K3CaBr5 in P41 by ML-HSE => predicted band gap 5.63 eV
triclinic P₂₁H₂₈C₁₆O₁₁ in P1 by ML-r2SCAN+rVV10 => predicted band gap 2.35 eV
Sr3Fe3SbO9 in Cmmm, Sb on Fe's site by ML-HSE (remark: further charges may be stable) => transition level above valence band (0/-1) 1.40 eV
glassy aluminum scandium silicon oxynitride (Sc/(Al+Sc+Si) = 0.31, Si/(Al+Sc+Si) = 0.27, N/(N+O) = 0.21) by ML-r²SCAN (remark: a learned potential made the glass) => formation energy -2.80 eV/atom
TiNb2 in P-3m1 by ML-r²SCAN => resistivity at 300 K 57 μΩ cm
rhombohedral In₂Pd₂Mg₃ in R3̄m by ML-r²SCAN => plasma frequency 6.19 eV
monoclinic TaAgO₃ in P2₁/c by ML-HSE => predicted band gap 3.52 eV
cubic Ni₄Rh₂Al in Fd3̄m by ML-r²SCAN => predicted band gap 0.00 eV